formula, space group, method, shear modulus [GPa]
tetragonal F1 Nd1 Se1, "P4/nmm, tetragonal", ML-r2SCAN+D4, 50
monoclinic O7 Ti2 W1 Y1, "C2, monoclinic", ML-r2SCAN+U, 56